A machine-learned model estimated all of the following values to approximate the stated functional; they are not calculations or measurements. Some random noise has been added.

The ML-r2SCAN number for the work of separation (relaxed separated slabs minus the joined interface, per unit area, with the impurity on its preferred side) of the Ni(001)/Pd-ended PdCoO2(0001) (delafossite structure) junction incorporating O at a coverage of 0.19 ML (remark: not checked against measurements) is 3.22 J/m².
The entry for Al on the Si sublattice adjacent to a single Fe interstitial in SiGe records the ML-HSE06 pair dissociation energy (energy needed to split the neutral pair into isolated neutral defects) as about 1.1 eV.
ML-HSE06 predicts the complex binding energy (sum of the two neutral formation energies minus that of the neutral pair) for an extra Sc atom between lattice sites immediately neighbouring Cd at a site normally held by Si in silicon to be 2.41 eV.
For a single Sr atom replacing Ca next to H substituting for F in CaF2, we find the ML-HSE06 neutral-pair binding energy to be about 0.6 eV.
ML-r2SCAN puts the work of separation for Ir(001) deposited over C at an areal density of 11.5 nm^-2 on RuO2(110) (rutile structure) (remark: not checked against measurements) at about 2.6 J/m².
In ML-HSE06, the neutral binding energy (referenced to the two isolated neutral defects, positive if pairing is favoured) associated with Si occupying one O site adjacent to Bi substituting for La in La2O3 (P-3m1) is 3.73 eV.
ML-HSE06 | Y occupying one Si site and a vacant Si site in adjacent positions in the SiGe (F-43m) lattice | association energy (energy released on pairing, with all species neutral) | about 3.0 eV
Checked the ML-r2SCAN energy of segregation (dopant at the optimal interface site minus dopant in the semiconductor) for the W5Si3 (W5Si3 type)/Si(111) interface with Bi occupying one Si site (remark: an idealized interface) and got -0.7 eV.
Using ML-r2SCAN+rVV10, we find that the relaxed film-substrate work of separation for the Sr(111)-on-N-ended Ta2N(-12-11) (ε-Fe2N structure) interface carrying 4.9e14 atoms/cm² of S (remark: this method has passed no lab check, and failed one on pairs that react) is 1.2 J/m².
ML-HSE06 puts the defect binding energy (pair and separate parts all uncharged, positive means bound) for the Mn_B substitutional defect immediately neighbouring one Ni atom in an interstitial position in zinc-blende BAs at 1.2 eV.
ML-HSE06 | an interstitial N atom bound to a vacancy with three Mg on neighbouring lattice sites in germanium (remark: all defects neutral) | interstitial trapping energy | 4.8 eV
